| Compound | Method | Remark | Result |
|---|---|---|---|
| In₀.₁₂₅Al₀.₈₇₅As/gallium arsenide heterojunction, pseudomorphic on InP(001) | ML-HSE06 + spin-orbit coupling | this method failed a lab check | VBO (In₀.₁₂₅Al₀.₈₇₅As − GaAs) -0.54 eV |
| Si0.71875Ge0.28125/In0.375Al0.25Ga0.375As0.25P0.75 on Si0.78125Ge0.21875(001) | ML-HSE06 + spin-orbit coupling | this method failed a lab check | VBO (Si₀.₇₁₈₇₅Ge₀.₂₈₁₂₅ − In₀.₃₇₅Al₀.₂₅Ga₀.₃₇₅As₀.₂₅P₀.₇₅) 0.20 eV |
| In₀.₆₂₅Al₀.₃₇₅P/In₀.₄₃₇₅Al₀.₅₆₂₅As heterojunction, pseudomorphic on AlAs(110) | ML-HSE06 + spin-orbit coupling | this method failed a lab check | VBO (In₀.₆₂₅Al₀.₃₇₅P − In₀.₄₃₇₅Al₀.₅₆₂₅As) -0.48 eV |
| In₀.₅Ga₀.₅Sb/AlAs₀.₅Sb₀.₅ heterojunction, pseudomorphic on InP(001) | ML-HSE06 + spin-orbit coupling | this method failed a lab check | VBO (In₀.₅Ga₀.₅Sb − AlAs₀.₅Sb₀.₅) 1.11 eV |
| Al₀.₂₅Ga₀.₇₅As₀.₅P₀.₅/AlAs₀.₉₃₇₅P₀.₀₆₂₅ heterojunction, pseudomorphic on In₀.₂₅Al₀.₇₅As(001) | ML-HSE06 + spin-orbit coupling | this method failed a lab check | VBO (Al₀.₂₅Ga₀.₇₅As₀.₅P₀.₅ − AlAs₀.₉₃₇₅P₀.₀₆₂₅) 0.34 eV |
| GaP/GaAs on InP(001) | ML-HSE06 + spin-orbit coupling | this method failed a lab check | VBO (GaP − GaAs) -0.21 eV |
| In₀.₅Al₀.₅As/ZnSe₀.₆₈₇₅Te₀.₃₁₂₅ heterojunction, pseudomorphic on InP(001) | ML-HSE06 + spin-orbit coupling | this method failed a lab check | VBO (In₀.₅Al₀.₅As − ZnSe₀.₆₈₇₅Te₀.₃₁₂₅) 0.16 eV |
| InP/Al0.5Ga0.5As0.4375Sb0.5625 on InP(001) | ML-HSE06 + spin-orbit coupling | this method failed a lab check | VBO (InP − Al₀.₅Ga₀.₅As₀.₄₃₇₅Sb₀.₅₆₂₅) -0.69 eV |
| Si₀.₈₇₅Ge₀.₁₂₅/Si₀.₄₃₇₅Ge₀.₅Sn₀.₀₆₂₅ heterojunction, pseudomorphic on Ge(001) | ML-HSE06 + spin-orbit coupling | this method failed a lab check | VBO (Si₀.₈₇₅Ge₀.₁₂₅ − Si₀.₄₃₇₅Ge₀.₅Sn₀.₀₆₂₅) -0.22 eV |
| Al0.125Ga0.875As0.5625Sb0.4375/In0.8125Al0.1875As0.25P0.75 on GaP(001) | ML-HSE06 + spin-orbit coupling | this method failed a lab check | VBO (Al₀.₁₂₅Ga₀.₈₇₅As₀.₅₆₂₅Sb₀.₄₃₇₅ − In₀.₈₁₂₅Al₀.₁₈₇₅As₀.₂₅P₀.₇₅) 0.85 eV |
| InAs₀.₁₈₇₅P₀.₈₁₂₅/In₀.₁₂₅Ga₀.₈₇₅As heterojunction, pseudomorphic on GaAs(001) | ML-HSE06 + spin-orbit coupling | this method failed a lab check | VBO (InAs₀.₁₈₇₅P₀.₈₁₂₅ − In₀.₁₂₅Ga₀.₈₇₅As) -0.19 eV |
| In₀.₁₈₇₅Al₀.₃₇₅Ga₀.₄₃₇₅As/AlAs₀.₅Sb₀.₅ heterojunction, pseudomorphic on CdS₀.₅₆₂₅Se₀.₄₃₇₅(001) | ML-HSE06 + spin-orbit coupling | this method failed a lab check | VBO (In₀.₁₈₇₅Al₀.₃₇₅Ga₀.₄₃₇₅As − AlAs₀.₅Sb₀.₅) -0.01 eV |
| Al0.0625Ga0.9375P0.375Sb0.625/In0.25Ga0.75As0.75Sb0.25 on GaSb(001) | ML-HSE06 + spin-orbit coupling | this method failed a lab check | VBO (Al₀.₀₆₂₅Ga₀.₉₃₇₅P₀.₃₇₅Sb₀.₆₂₅ − In₀.₂₅Ga₀.₇₅As₀.₇₅Sb₀.₂₅) 0.07 eV |
| AlAs₀.₆₈₇₅Sb₀.₃₁₂₅/Al₀.₅₆₂₅Ga₀.₄₃₇₅As₀.₇₅P₀.₂₅ heterojunction, pseudomorphic on InP(001) | ML-HSE06 + spin-orbit coupling | this method failed a lab check | VBO (AlAs₀.₆₈₇₅Sb₀.₃₁₂₅ − Al₀.₅₆₂₅Ga₀.₄₃₇₅As₀.₇₅P₀.₂₅) 0.06 eV |
| Al₀.₇₅Ga₀.₂₅As₀.₅₆₂₅Sb₀.₄₃₇₅/In₀.₂₅Al₀.₅₆₂₅Ga₀.₁₈₇₅As heterojunction, pseudomorphic on InP(001) | ML-HSE06 + spin-orbit coupling | this method failed a lab check | VBO (Al₀.₇₅Ga₀.₂₅As₀.₅₆₂₅Sb₀.₄₃₇₅ − In₀.₂₅Al₀.₅₆₂₅Ga₀.₁₈₇₅As) 0.26 eV |
| GaAs0.8125Sb0.1875/Al0.4375Ga0.5625As on GaAs(110) | ML-HSE06 + spin-orbit coupling | this method failed a lab check | VBO (GaAs₀.₈₁₂₅Sb₀.₁₈₇₅ − Al₀.₄₃₇₅Ga₀.₅₆₂₅As) 0.57 eV |
| Al₀.₁₂₅Ga₀.₈₇₅P/aluminum phosphide heterojunction, pseudomorphic on GaAs(001) | ML-HSE06 + spin-orbit coupling | this method failed a lab check | VBO (Al₀.₁₂₅Ga₀.₈₇₅P − AlP) 0.54 eV |
| GaAs₀.₃₇₅Sb₀.₆₂₅/In₀.₂₅Ga₀.₇₅As₀.₁₈₇₅P₀.₈₁₂₅ heterojunction, pseudomorphic on GaAs(001) | ML-HSE06 + spin-orbit coupling | this method failed a lab check | VBO (GaAs₀.₃₇₅Sb₀.₆₂₅ − In₀.₂₅Ga₀.₇₅As₀.₁₈₇₅P₀.₈₁₂₅) 1.10 eV |
| Al0.3125Ga0.6875As/AlAs0.5625P0.4375 on GaAs(001) | ML-HSE06 + spin-orbit coupling | this method failed a lab check | VBO (Al₀.₃₁₂₅Ga₀.₆₈₇₅As − AlAs₀.₅₆₂₅P₀.₄₃₇₅) 0.56 eV |
| Si₀.₅₆₂₅Ge₀.₄₃₇₅/Si₀.₆₂₅Ge₀.₃₇₅ heterojunction, pseudomorphic on Si₀.₇₅Ge₀.₂₅(001) | ML-HSE06 + spin-orbit coupling | this method failed a lab check | VBO (Si₀.₅₆₂₅Ge₀.₄₃₇₅ − Si₀.₆₂₅Ge₀.₃₇₅) 0.07 eV |
| GaAs₀.₀₆₂₅Sb₀.₉₃₇₅/AlAs₀.₀₆₂₅Sb₀.₉₃₇₅ heterojunction, pseudomorphic on Al₀.₀₆₂₅Ga₀.₉₃₇₅Sb(001) | ML-HSE06 + spin-orbit coupling | this method failed a lab check | VBO (GaAs₀.₀₆₂₅Sb₀.₉₃₇₅ − AlAs₀.₀₆₂₅Sb₀.₉₃₇₅) 0.48 eV |
| In₀.₇₅Al₀.₂₅As₀.₉₃₇₅Sb₀.₀₆₂₅/In₀.₂₅Al₀.₁₂₅Ga₀.₆₂₅As₀.₁₈₇₅Sb₀.₈₁₂₅ heterojunction, pseudomorphic on InAs(110) | ML-HSE06 + spin-orbit coupling | this method failed a lab check | VBO (In₀.₇₅Al₀.₂₅As₀.₉₃₇₅Sb₀.₀₆₂₅ − In₀.₂₅Al₀.₁₂₅Ga₀.₆₂₅As₀.₁₈₇₅Sb₀.₈₁₂₅) -0.55 eV |
| aluminum arsenide/In₀.₆₂₅Al₀.₁₂₅Ga₀.₂₅P heterojunction, pseudomorphic on GaAs(001) | ML-HSE06 + spin-orbit coupling | this method failed a lab check | VBO (AlAs − In₀.₆₂₅Al₀.₁₂₅Ga₀.₂₅P) -0.05 eV |
| AlAs₀.₀₆₂₅Sb₀.₉₃₇₅/Cd₀.₇₅Mg₀.₂₅Se heterojunction, pseudomorphic on CdS₀.₅₆₂₅Se₀.₄₃₇₅(001) | ML-HSE06 + spin-orbit coupling | this method failed a lab check | VBO (AlAs₀.₀₆₂₅Sb₀.₉₃₇₅ − Cd₀.₇₅Mg₀.₂₅Se) 1.46 eV |
| aluminum arsenide/In₀.₉₃₇₅Ga₀.₀₆₂₅As₀.₂₅P₀.₇₅ heterojunction, pseudomorphic on In₀.₇₅Al₀.₂₅As(001) | ML-HSE06 + spin-orbit coupling | this method failed a lab check | VBO (AlAs − In₀.₉₃₇₅Ga₀.₀₆₂₅As₀.₂₅P₀.₇₅) -0.03 eV |
| In₀.₇₅Al₀.₀₆₂₅Ga₀.₁₈₇₅As₀.₆₈₇₅P₀.₃₁₂₅/magnesium sulfide heterojunction, pseudomorphic on InP(001) | ML-HSE06 + spin-orbit coupling | this method failed a lab check | VBO (In₀.₇₅Al₀.₀₆₂₅Ga₀.₁₈₇₅As₀.₆₈₇₅P₀.₃₁₂₅ − MgS) 2.15 eV |
| gallium antimonide/In₀.₁₂₅Al₀.₈₇₅Sb heterojunction, pseudomorphic on InAs(001) | ML-HSE06 + spin-orbit coupling | this method failed a lab check | VBO (GaSb − In₀.₁₂₅Al₀.₈₇₅Sb) 0.34 eV |
| Al₀.₂₅Ga₀.₇₅As/Al₀.₂₅Ga₀.₇₅As₀.₈₁₂₅P₀.₁₈₇₅ heterojunction, pseudomorphic on GaAs(001) | ML-HSE06 + spin-orbit coupling | this method failed a lab check | VBO (Al₀.₂₅Ga₀.₇₅As − Al₀.₂₅Ga₀.₇₅As₀.₈₁₂₅P₀.₁₈₇₅) 0.06 eV |
| In0.3125Ga0.6875As/In0.125Al0.375Ga0.5As on GaAs(001) | ML-HSE06 + spin-orbit coupling | this method failed a lab check | VBO (In₀.₃₁₂₅Ga₀.₆₈₇₅As − In₀.₁₂₅Al₀.₃₇₅Ga₀.₅As) 0.28 eV |
| Al₀.₃₇₅Ga₀.₆₂₅As₀.₈₇₅N₀.₁₂₅/Zn₀.₉₃₇₅Cd₀.₀₆₂₅Te heterojunction, pseudomorphic on GaAs(110) | ML-HSE06 + spin-orbit coupling | this method failed a lab check | VBO (Al₀.₃₇₅Ga₀.₆₂₅As₀.₈₇₅N₀.₁₂₅ − Zn₀.₉₃₇₅Cd₀.₀₆₂₅Te) -0.58 eV |
| gallium arsenide/Zn₀.₂₅Cd₀.₁₈₇₅Mg₀.₅₆₂₅S heterojunction, pseudomorphic on GaAs(001) | ML-HSE06 + spin-orbit coupling | this method failed a lab check | VBO (GaAs − Zn₀.₂₅Cd₀.₁₈₇₅Mg₀.₅₆₂₅S) 2.05 eV |
| In0.5Ga0.5P/GaSb on InP(001) | ML-HSE06 + spin-orbit coupling | this method failed a lab check | VBO (In₀.₅Ga₀.₅P − GaSb) -1.08 eV |